Estimates, from a fitted model

For each compound: ML-estimated band gap [eV]; ML-estimated characteristic Debye temperature [K]; ML-estimated melting point T_m [K]; ML-estimated thermal expansion coefficient α [10⁻⁶/K]; ML-estimated Young's modulus [GPa]
NiSnCs3F9 | 5.15 224 1089 26.2 39.4
rhombohedral GaCdSbO (R3m) | 0.73 216 1070 10.1 61
MnI0.56Cl1.44 | 4.67 181 875 21.1 26.9
Se0.4Te0.6I4 | 1.20 104 481 36.6 14.9
K2MgSn3Te8 | 1.09 138 800 22.0 23.2
Si0.95P0.05 | 1.08 593 1460 3.3 141
Sr7.907Mg0.1Ge2.043Ho7.949Se24 | 2.04 226 1548 12.8 65
In2Li2SeS3 | 3.22 266 1220 9.7 43.4